crystal & method & remark & electron injection barrier [eV] \\
\hline
VNi3 on CdS(0001) & ML-r²SCAN with HSE06 band edges & this method failed a lab check & -0.13 \\
MgEr on H-terminated diamond(110) & ML-r²SCAN with HSE06 band edges & this method failed a lab check; 4f levels left out & 4.70 \\
V2B3/Si(111) & ML-r²SCAN with HSE06 band edges & this method failed a lab check & 0.57 \\
HfPt3 on SiGe(001) & ML-r²SCAN with HSE06 band edges & this method failed a lab check & 0.72 \\
Pt3In/Ga2AsP(001) & ML-r²SCAN with HSE06 band edges & this method failed a lab check & 1.17 \\
ZrNi/ZnS(110) & ML-r²SCAN with HSE06 band edges & this method failed a lab check & 1.04 \\
Mg5Ga2/diamond(110) & ML-r²SCAN with HSE06 band edges & this method failed a lab check & 4.20 \\
AuGa2/AlGaN2(000-1) & ML-r²SCAN with HSE06 band edges & this method failed a lab check & 2.09 \\
NbPtSi/BAs(110) & ML-r²SCAN with HSE06 band edges & this method failed a lab check & 1.49 \\
Nb2Se on 4H-SiC(000-1) & ML-r²SCAN with HSE06 band edges & this method failed a lab check & 1.51 \\
NiB on Si(001), with segregated C & ML-r²SCAN with HSE06 band edges & this method failed a lab check & 0.57 \\
Ni2In/N-terminated diamond(001) & ML-r²SCAN with HSE06 band edges & this method failed a lab check & 3.28 \\
ZrNi3/BeTe(110) & ML-r²SCAN with HSE06 band edges & this method failed a lab check & 1.53 \\
TaNi3 on H-terminated diamond(110) & ML-r²SCAN with HSE06 band edges & this method failed a lab check & 4.87 \\
RhPb2/c-BN(110) & ML-r²SCAN with HSE06 band edges & this method failed a lab check & 2.17 \\
ZrZn2/SiGe(001) & ML-r²SCAN with HSE06 band edges & this method failed a lab check & 0.46 \\